Estimates, from a fitted model

# ML-estimated bandgap [electron volts]; ML-estimated formation energy [eV/atom]; ML-estimated Debye temperature [K]; ML-estimated thermal conductivity λ [W m⁻¹ K⁻¹]
SnSiS3 | 2.6, -0.68, 230, 1.7
KTm0.8Ho0.2Se2 | 3.1, -1.97, 230, 2.2
SiB0.93Lu0.07CNH3Cl3 | 5.3, -0.87, 220, 1.8
As2Hg2O7 | 3.0, -1.10, 250, 2.7
Ti0.432V0.018Cd1.45In1.1O4 | 3.1, -1.92, 380, 2.8
AlCd2SbCl4 | 2.8, -1.15, 170, 0.9
Ba2Co2H2CN4 | 1.8, -0.54, 290, 2.3
Pb0.71Sr0.29S | 1.6, -1.07, 220, 1.0
NiRh2O3.22S0.78 | 0.9, -0.95, 350, 4.6
Co0.05Cu0.95O | 1.4, -0.80, 340, 4.9
KSn0.85Ge0.15AuS3 | 2.3, -0.66, 150, 0.66
La1.94Eu0.06O2S | 4.4, -3.61, 350, 4.8
V2Ag2Te3O15 | 2.3, -1.34, 340, 1.7
MnP3 | 0.35, -0.35, 620, 10
Mg0.16Sr0.84O | 5.5, -3.06, 450, 3.7
GdTi0.9Sn0.1O3 | 1.3, -3.51, 470, 2.8
Cu0.9Zn0.1TaO3 | 2.4, -2.32, 360, 2.0
Bi0.46Sb1.54Se2.9S0.1 | 1.0, -0.26, 170, 0.61
K3MoO4F (Pnma, No. 62) | 4.6, -2.35, 270, 1.4
Mg0.17Ca0.83O | 6.6, -3.25, 660, 10
CuGe0.75Si0.25N2 | 1.9, -0.08, 530, 10
BiBr0.57I0.43O | 1.9, -1.11, 160, 0.9
Rb0.02Li2GeCu0.98Se4 | 1.5, -0.74, 240, 1.7
Sr4Al4SnSe12 | 2.5, -1.49, 220, 0.68
Ga0.99Be0.01As | 1.4, -0.41, 340, 26
InY(SeO3)3 | 4.6, -1.68, 280, 1.6
Gd0.85Dy0.15H3 | 2.5, -0.62, 400, 3.6
SrPbLa2O5 | 3.4, -2.97, 300, 1.4
TlCrInP5O16 | 3.5, -2.33, 420, 2.2
CdCs2(PS3)2 | 3.4, -0.92, 170, 0.71
K3Zr2P5S18 | 2.7, -0.91, 220, 1.1
NiTi2(AsO5)2 | 2.8, -2.16, 510, 3.1